# Learned estimates of DFT results (not calculations)

We ran ML-r²SCAN on Tb4Co2C3 [P2/m] and found that its stiffness matrix element C33 is 162 GPa.
We ran ML-r²SCAN on Au3Cu4Si2 [C2/m] and found that its stiffness matrix element C33 is 197 GPa.
When BaHf2AlSnPd [I-42m] is calculated with ML-r²SCAN, the stiffness matrix element C33 is 100 GPa.
When BiAsPt2S3 [P21/c] is calculated with ML-r²SCAN, the stiffness matrix element C33 is 125 GPa.